# Properties predicted by machine learning

Within ML-r2SCANh, monoclinic Ga15 Mn16 N16 O16 Sb1 [Cm] is found to have an estimated band-gap energy of 1.58 eV.
rhombohedral Mo12 Nb3 Sn1 W6 [R3m] was studied in ML-r²SCAN, where its estimated band-gap energy equals 0.00 eV.
Within ML-r²SCAN, monoclinic Mo1 Se1 [C2/m] is found to have an estimated band-gap energy of 0.00 eV.
cubic Ba1 Fe3 P3 [Pm-3n] was studied in ML-r²SCAN, where its estimated band-gap energy equals 0.00 eV.
Sr7YFeB14O31 [P21/c] was studied in ML-r²SCAN, where its estimated band-gap energy equals 2.11 eV.
Within ML-r2SCAN+rVV10, orthorhombic Bi4 Fe3 Sr2 [Fmmm] is found to have an estimated band-gap energy of 0.00 eV.
rhombohedral Fe3 Mn1 Zn9 Zr9 [R-3m] was studied in ML-r²SCAN, where its estimated band-gap energy equals 0.00 eV.
monoclinic Ba1 Ge2 S2 Se4 Sn1 [C2/m] was studied in ML-r²SCAN, where its estimated band-gap energy equals 1.47 eV.
SbCl4F [I-4] was studied in ML-r2SCAN+rVV10, where its estimated band-gap energy equals 2.10 eV.
orthorhombic As1 In1 Mn1 O5 [Pnma] was studied in ML-r2SCAN+U, where its estimated band-gap energy equals 1.38 eV.
Within ML-r2SCAN+rVV10, LaRhPdP2 [P4/nmm] is found to have an estimated band-gap energy of 0.00 eV.
tetragonal In2 La1 Mg4 [P42/mnm] was studied in ML-r²SCAN, where its estimated band-gap energy equals 0.00 eV.
Within ML-r2SCAN+rVV10, cubic As2 Fr1 Mg4 P1 [F-43m] is found to have an estimated band-gap energy of 1.59 eV.
cubic Ba8 Fe1 Sb2 [Pm-3m] was studied in ML-r²SCAN, where its estimated band-gap energy equals 0.00 eV.
Fe2Be8Ag [C2/m] was studied in ML-r²SCAN, where its estimated band-gap energy equals 0.00 eV.
Within ML-r2SCAN+rVV10, triclinic Br4 In16 N4 O28 [P-1] is found to have an estimated band-gap energy of 2.19 eV.
cubic Br6 Cs2 Pb1 [Fm-3m] was studied in ML-r2SCAN+rVV10, where its estimated band-gap energy equals 0.59 eV.
Within ML-r²SCAN, tetragonal Al1 Pr1 Si1 [I41md] (remark: 4f levels left out) is found to have an estimated band-gap energy of 0.00 eV.
tetragonal N4 Se1 W1 Zn4 [I-4] was studied in ML-r²SCAN, where its estimated band-gap energy equals 2.28 eV.
cubic Ni31 P32 V1 [P-43m] was studied in ML-r2SCAN+rVV10, where its estimated band-gap energy equals 0.00 eV.
orthorhombic Cs1 I3 K1 Li1 [Cmcm] was studied in ML-r2SCAN+rVV10, where its estimated band-gap energy equals 4.44 eV.
Within ML-PBEsol, rhombohedral Hf3 N16 Nb2 Sc6 Zr3 [R-3m] is found to have an estimated band-gap energy of 0.00 eV.
Within ML-r²SCAN, triclinic Al1 Ni1 Zr2 [P-1] is found to have an estimated band-gap energy of 0.00 eV.
rhombohedral La4 P2 Se1 [R-3m] was studied in ML-r2SCAN+rVV10, where its estimated band-gap energy equals 0.00 eV.
Within ML-r2SCAN+rVV10, triclinic C30H14CuF8O4 [P-1] is found to have an estimated band-gap energy of 1.67 eV.
monoclinic C1 Cl6 Pu1 [C2/m] was studied in ML-r2SCAN+U+rVV10, where its estimated band-gap energy equals 1.04 eV.
cubic Pd12 V1 [Im-3] was studied in ML-r²SCAN, where its estimated band-gap energy equals 0.00 eV.
Within ML-r2SCAN+rVV10, C10H8IN3NiO [C2/m] is found to have an estimated band-gap energy of 1.76 eV.
monoclinic Mn2 Na8 Pd8 Sn3 Ta1 [C2/m] was studied in ML-r²SCAN, where its estimated band-gap energy equals 0.00 eV.
Within ML-r²SCAN, monoclinic Ag2 Ga14 La16 Sc1 Zn7 [C2/m] is found to have an estimated band-gap energy of 0.00 eV.
Within ML-r2SCAN+rVV10, rhombohedral ordered CdTe0.25Se0.75 [R3m] is found to have an estimated band-gap energy of 0.41 eV.
Within ML-r²SCAN, rhombohedral Mn2 V5 [R-3m] is found to have an estimated band-gap energy of 0.00 eV.